Machine-learning estimates, not calculations

silicon, complex of B substituting for Si and one Ga atom in place of a host Si atom at nearest-neighbour separation by ML-estimated HSE06 => pair binding energy for a Fermi level at the conduction band's bottom -0.45 eV
monoclinic HfO2, B_Hf-Sr_Hf complex by surrogate HSE06 => pair binding energy (B_Hf(-1) + Sr_Hf(-2) → B_Hf–Sr_Hf(-3)) 0.58 eV